These calculated values have been blurred a little, so none is exact

approximate HSE06 gives N on the O sublattice with Si occupying one Al site as its nearest neighbour in θ-Al2O3 a binding energy with pair and constituents neutral of 4.89 eV.
approximate HSE06 predicts that a Ba atom occupying a Hf site paired with N at an O site in monoclinic HfO2 (remark: Ba_Hf–N_O(+4) may not be converged; the host may rearrange around Ba_Hf–N_O(+3); the host may rearrange around Ba_Hf–N_O(+4)) has a (+4/+3) level measured from the valence band maximum of 0.79 eV.
approximate HSE06 gives a vacant C site with B occupying one Si site as its nearest neighbour in β-SiC a pair binding energy (B_Si(-1) + v_C(+2) → B_Si–v_C(+1)) of 2.7 eV.
approximate HSE06 predicts that substitutional Sr on the Hf sublattice beside N substituting for O in HfZrO4 (Pc) (an ordered alloy) has a ε(+2/+1) measured down from the conduction band edge of 3.8 eV.
approximate HSE06 predicts that the first-neighbour pair formed by one F atom in an interstitial position and Ca on the Zr sublattice in monoclinic ZrO2 (P21/c) (remark: Ca_Zr–F_i can rearrange into a lower defect; F_i can rearrange into a lower defect) has a fixed-charge binding energy for Ca_Zr(-2) + F_i(-1) → Ca_Zr–F_i(-3) of 0.09 eV.
approximate HSE06 gives a complex of Bi at a Si site and interstitial C in silicon (remark: the host may rearrange around Bi_Si–C_i(0)) a transition level above valence band (+1/0) of 0.71 eV.